Learned estimates of DFT results for possibly hypothetical materials (not calculations).

AuAsO4 in C2/c, Ta on As's site
functional: ML-HSE06
remark: further charges may be stable
(0/-) defect level above the top of the valence band: 3.57 eV

MgSr$_{2}$Ge$_{2}$ in I-4
functional: ML-r²SCAN
plasma frequency ω$_{p}$: 1.37 eV

AgGa2O3(OH) in Pmn21
functional: ML-r²SCANh
static dielectric constant ε$_{0}$: 11.0

Ba2PdNi2 in C2/c
functional: ML-r²SCAN
estimated band-gap energy: 0.00 eV

Pt$_{7}$Ni$_{2}$ in P-31m
functional: ML-r²SCAN
shear modulus G: 85 GPa

BiPd$_{2}$Ti$_{2}$Sb in Pm
functional: ML-r²SCAN
average electron effective mass: 1.19 m_0

MgGeWO6 in P-31c, Zr on Mg's site, in the growth that favours it most
functional: ML-r²SCAN with HSE06 band edges
remark: further charges may be stable
formation energy with the Fermi level at midgap: -1.41 eV

Ta2Te in C2/m
functional: ML-r²SCAN
plasma frequency ω$_{p}$: 2.18 eV

nickel monoaluminide (110)/Sr-terminated strontium zirconate (101) (orthorhombic perovskite type) interface
functional: ML-r²SCAN+rVV10 with HSE06 band edges
E$_{c}$ − E$_{F}$ at the interface: 1.29 eV

In$_{4}$Te$_{3}$N$_{8}$ in P6$_{3}$/mmc, (0001) facet
functional: ML-r²SCAN
surface formation energy: 0.20 J/m²

ZnCdS$_{2}$ in Pmc2$_{1}$
functional: ML-HSE06
ε$_{∞}$: 5.15

CoCuSb$_{4}$Pd$_{14}$ in I4/mmm
functional: ML-r²SCAN
plasma frequency ω$_{p}$: 3.55 eV

VTi$_{2}$C$_{3}$ in Immm
functional: ML-r²SCAN
electrical resistivity at 300 K: 27.7 uOhm cm

crystalline CuNi on amorphous ZrO2 with 7 O/nm² between them
functional: ML-r²SCAN
remark: a learned potential made the glass
unrelaxed work of adhesion: 2.40 J/m²

Cu$_{4}$Sb$_{4}$Te$_{14}$RhAu$_{7}$Se$_{2}$ in I-42m
functional: ML-r²SCAN
ΔH$_{f}$: -0.08 eV per atom

MgGd2O4 in Cmcm, (100) surface, from the bulk band edges
functional: ML-r²SCAN
VBM depth below vacuum: 5.29 eV

TaON in P21/c, (010) surface, from the bulk band edges
functional: ML-HSE06
VBM depth below vacuum: 7.76 eV

Te21Fe6Al25Ge2 in R-3m
functional: ML-r²SCAN
shear modulus G: 19.1 GPa

PtAgSc$_{3}$C$_{3}$O$_{14}$ in Fd-3m, (110) facet
functional: ML-r²SCAN
surface formation energy: 0.96 J/m²

CuGa$_{8}$B$_{7}$At$_{32}$ in P1
functional: ML-r²SCAN
shear modulus G: 4.01 GPa

Cu$_{3}$In$_{3}$Ge$_{4}$SeS$_{12}$ in Cmmm, (010) facet
functional: ML-r²SCAN
surface formation energy: 0.29 J/m²

BeGeAsP in I212121, Sb on Ge's site
functional: ML-r²SCAN with HSE06 band edges
remark: further charges may be stable
(0/-) defect level above the top of the valence band: 1.50 eV

ReTa$_{5}$Si$_{2}$ in P-4m2
functional: ML-r²SCAN
plasma frequency ω$_{p}$: 2.42 eV

C$_{26}$H$_{24}$CoN$_{2}$O$_{12}$ in P-1
functional: ML-HSE06
estimated band-gap energy: 3.19 eV